# A fitted model's guesses for known or invented materials

ML-hybrid DFT (HSE06) run on C₁₀H₂₀N₂O₃ (P1) finished: predicted bandgap = 6.62 eV
ML-hybrid DFT (HSE06) run on SrVUO5 (P-1) finished: predicted bandgap = 1.92 eV
ML-hybrid DFT (HSE06) run on Li8La4TiNb7O28 (Pm) finished: predicted bandgap = 0.90 eV
ML-hybrid DFT (HSE06) run on aluminium arsenite (Pnma) finished: predicted bandgap = 4.48 eV
ML-HSE06+D3 run on Rb4Li3MgBiTe3 (C2/m) finished: predicted bandgap = 1.99 eV
ML-hybrid DFT (HSE06) run on Sr₃Y₂Lu₄O₁₂ (C2/c) finished: predicted bandgap = 5.22 eV
ML-hybrid DFT (HSE06) run on Cs4CuAgP2 (C2/m) finished: predicted bandgap = 1.55 eV
ML-hybrid DFT (HSE06) run on Ni2Pb2EuCu3O8 (P4/mmm) finished: predicted bandgap = 1.06 eV
ML-hybrid DFT (HSE06) run on Ti₂TaS₆ (C2/m) finished: predicted bandgap = 0.00 eV
ML-hybrid DFT (HSE06) run on aluminium oxyiodide (Pca2₁) finished: predicted bandgap = 3.04 eV
ML-hybrid DFT (HSE06) run on V12P (Im-3) finished: predicted bandgap = 0.00 eV
ML-hybrid DFT (HSE06) run on In3Ga4Al5As12 (I-4) finished: predicted bandgap = 1.68 eV
ML-hybrid DFT (HSE06) run on Fr2Li2ZrTe4 (C222) finished: predicted bandgap = 2.46 eV
ML-hybrid DFT (HSE06) run on copper indium selenophosphate (P-31c) finished: predicted bandgap = 1.32 eV
ML-hybrid DFT (HSE06) run on ordered Mg₀.₅Hg₀.₅As₂ (C2) finished: predicted bandgap = 1.11 eV
ML-hybrid DFT (HSE06) run on CdN₄H₈Cl₂ (C2/m) finished: predicted bandgap = 5.15 eV